Machine-learning estimates, not calculations

At the ML-DFT (r2SCAN) level, v(Si)-mediated Lu(Si) diffusion in SiC (#216) (3C, 3+ charge state) shows a migration barrier of 5.84 eV. According to surrogate hybrid DFT (HSE06), Si(i) migration in HfO2 (#14) (monoclinic, 2+ charge state) has a migration barrier of 2.65 eV.